Q: What does ML-r²SCAN give for La2 Ru1 Zn16 in R3m?
A: The imaginary part of the relative permittivity at 633 nm is 25.7.

Q: What does ML-r²SCAN give for Ga2 Ni5 Pt2 in C2/m?
A: The imaginary part of the relative permittivity at 633 nm is 21.2.

Task: estimate the ML-r²SCAN result for AgPt2Sb2 in Pmmn.
Answer: imaginary part of the relative permittivity at 633 nm 18.1

Task: estimate the ML-r²SCAN result for MgPt4Zn8 in I4/mmm.
Answer: imaginary part of the relative permittivity at 633 nm 8.2

Q: What does ML-r²SCAN give for N2 Pt2 Th1 in Pnma?
A: The imaginary part of the relative permittivity at 633 nm is 8.4.

Task: estimate the ML-r²SCAN result for Ba1 Cu2 Sc1 Si2 in P-3m1.
Answer: imaginary part of the relative permittivity at 633 nm 16.2

Q: What does ML-r²SCAN give for Pd4 Rh1 Si3 Y2 in P-4m2?
A: The imaginary part of the relative permittivity at 633 nm is 14.2.

Task: estimate the ML-r²SCAN result for La1 Mn7 P2 in Cmce.
Answer: imaginary part of the relative permittivity at 633 nm 18.9

Task: estimate the ML-r²SCAN result for Ag2 Ni1 Te2 in Ibam.
Answer: imaginary part of the relative permittivity at 633 nm 10.3

Task: estimate the ML-r²SCAN result for Al1 B2 Hf2 in Cmmm.
Answer: imaginary part of the relative permittivity at 633 nm 18.0

Task: estimate the ML-r²SCAN result for Co1 Ga2 Mn1 in P4/mmm.
Answer: imaginary part of the relative permittivity at 633 nm 18.1

Task: estimate the ML-r²SCAN result for Au8 Ca21 Rh16 Sc3 in Pm.
Answer: imaginary part of the relative permittivity at 633 nm 14.9

Q: What does ML-r²SCAN give for ordered CaGa1.5Al0.5 in Fmmm?
A: The imaginary part of the relative permittivity at 633 nm is 17.9.

Task: estimate the ML-r²SCAN+rVV10 result for Bi1 In6 Sn2 Te3 in C2/m.
Answer: imaginary part of the relative permittivity at 633 nm 31.7

Task: estimate the ML-r²SCAN+rVV10 result for SrAg2SnTe4 in I222.
Answer: imaginary part of the relative permittivity at 633 nm 5.0

Q: What does ML-r²SCAN+rVV10 give for Sc4SnTe2S in Imma?
A: The imaginary part of the relative permittivity at 633 nm is 11.7.